Approximate values: calculated results with some random noise added.

Entry for Ar_i diffusion in corundum aluminum oxide (q = 0) (remark: The lowest form's or the saddle's largest moves, in the smaller cell and then in HSE06, add up to over 0.8 Å, so HSE06's value is less sure): approximate DFT (r2SCAN) migration barrier ΔEm in all three dimensions (upper limit) = 2.5 eV.
At the approximate hybrid DFT (HSE06) level, the metastable (2-/3-) thermodynamic transition level below the conduction band edge for a Sr–Mg defect pair (Sr_Hf–Mg_Hf) in monoclinic hafnia (P21/c) (remark: the host may rearrange around Mg_Hf–Sr_Hf(-2)) is 3.8 eV.
This section concerns a P–Ge defect pair (P_C–Ge_C) in carbon (Fd-3m), whose binding energy Eb (Fermi energy at mid-gap, energy released on pairing) in approximate hybrid DFT (HSE06) is -1.80 eV.
For the (+/0) thermodynamic transition level above the valence band edge for a Zr–Ti defect pair (Zr_Al–Ti_Al) in alpha-aluminum oxide, the approximate DFT (r2SCAN) value is 3.6 eV.
The energy of the Ga-site substitutional defect in the fourth atomic layer on the GaAs side, relative to the primary interface site for interfacial Sc occupying Ga or In lattice sites in the In0.5Ga0.5P/GaAs(001) heterostructure (incorporated dose: 1.56x10^14 at/cm2), according to approximate DFT (r2SCAN), is 0.28 eV.
The approximate HSE06 + spin-orbit coupling band offset VBM(Zn0.5Cd0.5S0.6875Se0.3125) − VBM(Zn0.125Cd0.0625Mg0.8125S) for the junction between Zn0.5Cd0.5S0.6875Se0.3125 and Zn0.125Cd0.0625Mg0.8125S (substrate: GaAs(001)) is about 1.04 eV.
Turning to tin substituted for germanium or silicon at the interface of Si0.75Ge0.25 grown on Si(110) (incorporated dose: 0.6x10^14 at/cm2) (remark: the alloy is an ordered stand-in), the approximate DFT (r2SCAN) E_seg (relative to bulk Si0.75Ge0.25) amounts to about -0.05 eV.
The predicted binding energy Eb (V_O^2+ + H_i^+ ⇌ (V_O-H_i)^3+, energy released on pairing) for a vacancy of O next to interstitial H in θ-Al2O3 (C2/m), using approximate hybrid DFT (HSE06), is -0.86 eV.
If approximate r2SCAN+rVV10 with HSE06 band edges is used for I-42m Cu2ZnSiTe4(110) on P4mm BaTiO3(100), the resulting band offset VBM(Cu2ZnSiTe4) − VBM(BaTiO3) is about 2.84 eV.
The approximate HSE06 + spin-orbit coupling data give the band offset VBM(MgS0.25Se0.75) − VBM(Zn0.5625Cd0.4375Se) for the junction between MgS1−xSex (x = 0.75) and ZnxCd1−xSe (x = 0.5625) (substrate: InP(110)) as -0.89 eV.
Density functional theory with approximate DFT (r2SCAN) puts the band offset VBM(Al0.5Ga0.5As) − VBM(GaAs) for the Al0.5Ga0.5As-on-GaAs(001) heterointerface at about -0.26 eV.
Approximate r2SCAN (Ansatz, on a learned potential's structure, grain ang: 15, mesh ang: 56) energy of segregation per defect for a Σ5(210) GB in Cu with interstitial C at site 1: about -0.8 eV.
If you need the minimum energy found with respect to the nearest pair for charge -2 and defect–defect distance 3.88 Å for a Ge–C defect pair (Ge_Zr–C_O) in monoclinic zirconium dioxide, approximate DFT (r2SCAN) gives 1.3 eV.
The approximate HSE06 + spin-orbit coupling prediction for the ΔSBH for electrons of the in-film S-on-Si substitution with 2 Ti and 4 Si neighbours at the a-Ti0.50Si0.50-on-Si contact (site 1, wide sample 2) is 0.1 eV.
As for Mo_i diffusion in corundum aluminum oxide (q = +2, unpaired electrons: 2) (remark: 1 of the search's elastic bands or relaxations gave no result, which could hide a lower path), the migration barrier ΔEm in all three dimensions (upper limit) with approximate DFT (r2SCAN) comes out at 4.52 eV.
Note that the approximate HSE06 + spin-orbit coupling ΔSBH for electrons for silicon contacted by amorphous Ti0.50Si0.50 (sample 26) with B in place of Si at site 1 of plane 4 (4 neighboring Si atoms) is 0.57 eV.
As for Ga on Sn's site next to interstitial H in α-SnO (P4/nmm), the binding energy Eb (Ga_Sn^- + H_i^+ ⇌ (Ga_Sn-H_i)^0, energy released on pairing) with approximate DFT (r2SCAN) comes out at 1.65 eV.
Going by approximate DFT (r2SCAN), the solute-vacancy binding energy (positive when binding is favorable) for V_Ta-mediated Mg_Ta diffusion in bcc tantalum metal should be 0.20 eV.
